Formula; Symmetry; Method; Remark; Result
C2H6MgO6; P21/c; ML-r2SCAN+rVV10; -; elastic stiffness C44 16.2 GPa
Sc2NIn; P4/mmm; ML-r2SCAN meta-GGA; -; bulk modulus 111 GPa
KSi3Sn3Mo3As6P6; C2; ML-r2SCAN+rVV10; -; total magnetic moment per atom 0.000 Bohr magnetons per atom
K2Hf(AsO4)2; P-3; ML-HSE06 hybrid DFT; -; estimated spin-orbit-corrected direct band-gap energy 6.21 eV
CsW2AtO8; C2/m; ML-r2SCAN meta-GGA; -; r²SCAN energy gap without spin-orbit interaction 2.26 eV
SmCr(PO4)2; P-3m1; ML-r2SCAN+U shifted to the HSE06 gap; -; threshold energy for direct absorption of 10 per micrometer 5.90 eV
I41md NbAs(101) on R-3m B(11-20); -; ML-r2SCAN+rVV10; -; shortest nearest-neighbour distance across the interface 2.03 Å
R-3m Bi(01-12) on F-43m ZnTe(110); -; ML-r2SCAN+rVV10 with HSE06 band edges; this method failed a lab check; ΦBp 0.74 eV
LuMg4NbZn6Cu2; Immm; ML-r2SCAN meta-GGA; -; Im ε_inter at ħω = 2 eV 22.5
CaAuIn5; P4/mmm; ML-r2SCAN meta-GGA; -; elastic stiffness C33 73 GPa
β-silicon nitride-structured Si3N4 (10−10) with a Cu3Au (111) overlayer; -; ML-r2SCAN+rVV10; -; vertical distance across the interface 1.92 Å
NiRuZnGa; F-43m; ML-r2SCAN meta-GGA; -; Im ε_inter at ħω = 2 eV 17.8